Estimates for ideal, clean interfaces

P-6m2 LiPd(0001)/P63/mmc Ti3Al(10-10) interface
functional: estimated r²SCAN+rVV10
separation work: 4.51 J m⁻²

Fm-3m Cu(100)/Cmcm HfGe2(001) interface
functional: estimated r²SCAN+rVV10
separation work: 2.73 J m⁻²

P6/mmm TiB2(10-11)/P21/m Nb2Se3(10-1) interface
functional: estimated r²SCAN+rVV10
separation work: 1.17 J m⁻²

I41/amd Mo2N(001) on P6/mmm CoSn(10-10)
functional: estimated r²SCAN+rVV10
separation work: 2.91 J m⁻²

P-62m Pt2Ge(10-11)/Im-3m Li(100) interface
functional: estimated r²SCAN+rVV10
separation work: 2.7 J m⁻²

Pnma Sb2S3(100)/I-42d AgGaTe2(101) interface
functional: estimated r²SCAN+rVV10
separation work: 0.22 J m⁻²

Rh(111)/VN(110) (rock salt structure)
functional: estimated r²SCAN+rVV10
remark: this method has passed no lab check, and failed one on pairs that react
ideal work of separation (W_sep): 4.14 J m⁻²

C2/m TiO(001)/I4/mcm Ba3SiO5(110) interface
functional: estimated r²SCAN+rVV10
remark: this method failed a lab check: work of separation
separation work: 2.01 J m⁻²

Fm-3m Rh(111)/Pm-3n Mo3Ge(100) interface
functional: estimated r²SCAN+rVV10
separation work: 4.62 J m⁻²

Fm-3m Rb2TeCl6(100)/Fm-3m CsH(100) interface
functional: estimated r²SCAN+rVV10
separation work: 0.23 J m⁻²

Ni(111) on N-ended Ti3AlN(111) (antiperovskite structure)
functional: estimated r²SCAN+rVV10
remark: this method has passed no lab check, and failed one on pairs that react
ideal work of separation (W_sep): 3.83 J m⁻²

Pm-3m CuAu3(111)/I41md NbAs(001) interface
functional: estimated r²SCAN+rVV10
separation work: 3.6 J m⁻²